Estimated by a model fitted to DFT

hcp Ti, vacancy-mediated Mn diffusion on the Ti sublattice
functional: surrogate r2SCAN
migration barrier: 0.71 eV

BAs (F-43m), Au migration by the interstitial mechanism, zinc-blende, charge +1
functional: ML-estimated HSE06
migration barrier: 1.09 eV